Within ML-DFT (r2SCAN), the (111) surface of Ba2Tl2In2O9 in Pc is found to have a surface energy γ of 0.79 J/m^2.
Within an ML model of a dielectric-dependent hybrid + spin-orbit coupling, the junction between Ba0.5Pb0.5HfO3 and LaSc0.25In0.75O3 (substrate: BaSn0.75Ge0.25O3(001)) (remark: this method failed a lab check) is found to have a valence band step from the second layer to the first layer of 0.37 eV.
Within ML-r²SCAN with HSE06 band edges, La5Si3/SiGe (100) (remark: this method failed a lab check) is found to have an n-type barrier height of 0.41 eV.
Within ML-r²SCAN with HSE06 band edges, N on O's site in Na3SbO3 in I-43m (in the growth that favours it most) (remark: further charges may be stable) is found to have an E_form (EF at midgap) of 2.56 eV.
Within ML-hybrid DFT (HSE06), substitutional cerium on the barium site (Ce_{Ba}) in BaTi2O5 (barium dititanate) in Pnma (remark: further charges may be stable) is found to have a charge-state transition level (+1/0) referenced to the VBM of 4.33 eV.
BaLuAgSe3 in P1 was studied in ML-hybrid DFT (HSE06), where its predicted electronic band gap equals 1.96 eV.
PdSn3/AlN (0001) was studied in ML-r²SCAN with HSE06 band edges (remark: this method failed a lab check), where its n-type barrier height equals 2.35 eV.
Cr3Al5(100) in Amm2 was studied in an ML model of the study of adsorption in HSE06 (starting from r²SCAN's structures), where its H adsorption energy (HSE06) equals -0.43 eV.
Rb8Hf24Zr7AlN40 in Pm was studied in ML-DFT (r2SCAN), where its modulus of rigidity (G) equals 87 GPa.
Within ML-DFT (r2SCAN), Sc2ZnAl3Ge4 in Pm is found to have a plasma frequency ωp of 3.89 eV.
an In (110)/NbRh3 (100) junction was studied in ML-r²SCAN+rVV10 (remark: this method failed a lab check), where its ideal work of separation (W_sep) equals 3.50 J/m^2.
Sc2AsS(112) in I41/amd was studied in ML-RPBE, where its adsorption energy of CO calculated with the RPBE functional equals -0.50 eV.
The (111) surface of HoPdGe in Cmcm was studied in ML-DFT (r2SCAN), where its vacuum work function equals 3.72 eV.
CdIn2GeBN5 in I-4 (temperature: 300) was studied in ML-DFT (r2SCAN), where its average LTC at 300 K excluding isotope scattering, from r2SCAN Boltzmann transport calculations equals 21.5 W/(m K).
Within ML-r²SCAN+rVV10, the (01-15) surface of BaCaAu4Bi2 in R-3m is found to have a surface energy γ of 0.65 J/m^2.
Within ML-r²SCAN+rVV10 with HSE06 band edges, a RbH (100)/NiO (100) junction is found to have a valence band step from the substrate to the film of -0.69 eV.
amorphous Si62B27Mo11 oxide was studied in ML-DFT (r2SCAN) (remark: a learned potential made the glass), where its εs equals 4.23.
the junction between In0.625Al0.375As0.8125Sb0.1875 and InGaAs (In fraction 0.875) (substrate: GaSb(001)) was studied in ML-HSE06 + spin-orbit coupling (remark: this method failed a lab check), where its valence band step from the second layer to the first layer equals 0.01 eV.
Cd2PbGeN4 in Pmn21 was studied in ML-DFT (r2SCAN), where its modulus of rigidity (G) equals 51 GPa.
Pb3Mo2O9 in R-3m was studied in ML-DFT (r2SCAN), where its static relative permittivity equals 76.
Bi3In5Se12 in P-1 was studied in ML-hybrid DFT (HSE06), where its static relative permittivity equals 41.1.
Within ML-DFT (r2SCAN), CdIn2SnP4 in I-42m is found to have an electronic dielectric constant of 10.3.
AuV on a-HfO2 was studied in ML-DFT (r2SCAN) (remark: a learned potential made the glass; this method failed a lab check), where its Φm,eff equals 4.13 eV.
P-3m1 Nd2O2S(01-11) on Ima2 Ca2Al2O5(010) was studied in ML-r²SCAN+rVV10 with HSE06 band edges (remark: 4f levels left out), where its valence band step from the substrate to the film equals 0.84 eV.
Y2RhSe2Cl5 in C2/m was studied in ML-DFT (r2SCAN), where its bulk modulus equals 14.8 GPa.
Within ML-DFT (r2SCAN), Mg8Al2Cu5Pt14 in P-3 is found to have a predicted electronic band gap of 0.00 eV.
1L-ZrS3 supported on Cu (110) was studied in ML-r²SCAN+rVV10 with HSE06 band edges (remark: this method failed a lab check), where its n-type barrier height equals 0.22 eV.
Within ML-DFT (r2SCAN), Bi3Tl on a-Al2O3 (remark: a learned potential made the glass; this method failed a lab check) is found to have a Φm,eff of 4.11 eV.
BaLaF5 in P4/mmm (temperature: 300) was studied in ML-DFT (r2SCAN), where its average LTC at 300 K excluding isotope scattering, from r2SCAN Boltzmann transport calculations equals 2.59 W/(m K).
Ca3WO5Cl2 in Pnma was studied in ML-DFT (r2SCAN), where its static relative permittivity equals 10.4.
AlZn3 in I4/mmm was studied in ML-DFT-PBEsol, where its electrical resistivity at 300 K equals 4.8 μΩ·cm.
the junction between PbZrO3 and LaScO3 (substrate: KTa0.5Nb0.5O3(001)) was studied in an ML model of a dielectric-dependent hybrid + spin-orbit coupling (remark: this method failed a lab check), where its valence band step from the second layer to the first layer equals 0.76 eV.